# Properties predicted by machine learning for real and hypothetical materials (not simulated directly)

Within ML-DD-r2SCANH with spin-orbit coupling, ZnMgLi2Na2Te4 (Pm, no. 6) is found to have a predicted electronic band gap of 3.09 eV.
Within ML-HSE06, N incorporated on the S sublattice in Pt2CuS4 (P2/m, no. 10) (remark: further charges may be stable) is found to have a transition level ε(0/-1) measured from the VBM of 0.14 eV.